# Surrogate-model predictions for materials that may not exist (not first-principles results)

When As21Ge21S58 glass is calculated with ML-r2SCAN+D3 (remark: a learned potential made the glass), the form. energy is -0.18 eV per atom.
When nitrogen incorporated on the tellurium sublattice in tetragonal ordered Cd0.5Zn0.5Te (#115) is calculated with ML-r2SCAN+rVV10 with HSE06 band edges (remark: further charges may be stable), the (−/0) thermodynamic transition level above the valence band edge is 0.04 eV.
When Lu3SiP2 (P-3m1) is calculated with ML-r2SCAN, the electrical resistivity at 300 K is 22.1 uOhm cm.
When a neutral missing hafnium atom in tetragonal KGd3MgHfO8 (#113) (Hf-rich) is calculated with ML-r2SCAN, the energy of formation is 15.27 eV.